* Si8Te18Se74 glass: ML-HSE06 (remark: a learned potential made the glass) estimated bandgap without tail states 1.90 eV
* Ge39Si10Te38Se13 glass: ML-HSE06 (remark: a learned potential made the glass) estimated bandgap without tail states 1.45 eV
* amorphous Si70Ta16Mg14 oxide: ML-r²SCAN (remark: a learned potential made the glass) estimated gap with tail states 3.87 eV
* Si0.78Sc0.22O1.025N0.577 glass: ML-HSE06 (remark: a learned potential made the glass) estimated gap with tail states 4.24 eV
* Si20Te41S39 glass: ML-r²SCAN+D3 (remark: a learned potential made the glass) estimated bandgap without tail states 1.49 eV
* Si0.64Sc0.28La0.08O1.56N0.173 glass: ML-r²SCAN (remark: a learned potential made the glass) estimated gap with tail states 3.65 eV
* amorphous Si65Y28Sr7 oxide: ML-HSE06 (remark: a learned potential made the glass) estimated gap with tail states 5.75 eV
* amorphous Sc5Ga16Ge5Se74: ML-HSE06 (remark: a learned potential made the glass) estimated bandgap without tail states 1.99 eV
* As23Sb15Se62 glass: ML-r²SCAN+D3 (remark: a learned potential made the glass) estimated bandgap without tail states 1.53 eV
* As49Sb12Se39 glass: ML-HSE06 (remark: a learned potential made the glass) estimated bandgap without tail states 1.84 eV
* Si0.6Al0.4O1.354N0.297 glass: ML-HSE06 (remark: a learned potential made the glass) estimated gap with tail states 4.80 eV
* (SiO2)0.663(Ta2O5)0.172(TiO2)0.11(Y2O3)0.055 glass: ML-r²SCAN (remark: a learned potential made the glass) estimated gap with tail states 3.56 eV
* Ge20As35Te9Se36 glass: ML-r²SCAN+D3 (remark: a learned potential made the glass) estimated bandgap without tail states 1.39 eV
* Ge19Si21Te50Se10 glass: ML-r²SCAN+D3 (remark: a learned potential made the glass) estimated bandgap without tail states 1.24 eV
* Ge18Te82 glass: ML-r²SCAN+D3 (remark: a learned potential made the glass) estimated bandgap without tail states 0.92 eV
* Ga55Si6Se12S27 glass: ML-HSE06 (remark: a learned potential made the glass) estimated bandgap without tail states 2.30 eV